Estimated by a model fitted to DFT

{"compound": "monoclinic MoO2(100) on cubic Ni3Si(110)", "method": "ML-predicted r2SCAN+rVV10", "work of separation per unit area [J m-2]": 2.25}
{"compound": "Ba(110) on Pt-ended PtCoO2(0001) (delafossite structure)", "method": "ML-predicted r2SCAN+rVV10", "remark": "this method has passed no lab check, and failed one on pairs that react", "interface separation energy [J m-2]": 3.51}
{"compound": "cubic DyH2(110) on cubic RbCl(110)", "method": "ML-predicted r2SCAN+rVV10", "remark": "this method failed a lab check: work of separation", "work of separation per unit area [J m-2]": 0.39}
{"compound": "cubic K3OI(110) on triclinic HfZrO4(001) [baddeleyite (001)]", "method": "ML-predicted r2SCAN+rVV10", "work of separation per unit area [J m-2]": 0.4}
{"compound": "hexagonal Tm(10-10) on tetragonal TaP(101)", "method": "ML-predicted r2SCAN+rVV10", "work of separation per unit area [J m-2]": 3.97}
{"compound": "orthorhombic W2C(010) on trigonal SrSb2O6(11-20)", "method": "ML-predicted r2SCAN+rVV10", "remark": "this method failed a lab check: work of separation", "work of separation per unit area [J m-2]": 3.88}
{"compound": "cubic CoSi2(110) on cubic LaRu2(100)", "method": "ML-predicted r2SCAN+rVV10", "work of separation per unit area [J m-2]": 3.55}
{"compound": "orthorhombic NiSb2(010) on orthorhombic Cu3Al(001)", "method": "ML-predicted r2SCAN+rVV10", "work of separation per unit area [J m-2]": 1.63}
{"compound": "Fm-3m Co2FeAl(111) on Pnnm Ti2Se(010)", "method": "ML-predicted r2SCAN+rVV10", "work of separation per unit area [J m-2]": 4.07}
{"compound": "cubic Pt(100) on cubic Li3NbO4(100)", "method": "ML-predicted r2SCAN+rVV10", "remark": "this method failed a lab check: work of separation", "work of separation per unit area [J m-2]": 1.01}
{"compound": "monoclinic YNbO4(010) on trigonal La2O3(0001)", "method": "ML-predicted r2SCAN+rVV10", "work of separation per unit area [J m-2]": 1.25}
{"compound": "tetragonal LiOH(001) on orthorhombic ScAlN2(010) [wurtzite (10-10)]", "method": "ML-predicted r2SCAN+rVV10", "work of separation per unit area [J m-2]": 1.87}
{"compound": "cubic PrCd(110) on cubic YZn(100)", "method": "ML-predicted r2SCAN+rVV10", "work of separation per unit area [J m-2]": 2.12}
{"compound": "hexagonal Co(0001) on cubic NdMg2(110)", "method": "ML-predicted r2SCAN+rVV10", "work of separation per unit area [J m-2]": 2.96}
{"compound": "cubic CoSi(100) on tetragonal CoPt(001)", "method": "ML-predicted r2SCAN+rVV10", "work of separation per unit area [J m-2]": 3.85}
{"compound": "P-6m2 LiPd(0001) on Fm-3m VN(100)", "method": "ML-predicted r2SCAN+rVV10", "work of separation per unit area [J m-2]": 1.88}